At the ML-r2SCAN+rVV10 with HSE06 band edges level, monolayer WSi2N4 on In(001) (remark: this method failed a lab check) shows a Schottky barrier height for electrons of 0.9 eV. According to ML-r2SCAN+rVV10 with HSE06 band edges, monolayer GaTe on Ta(100) (remark: this method failed a lab check) has a Schottky barrier height for electrons of 1.2 eV.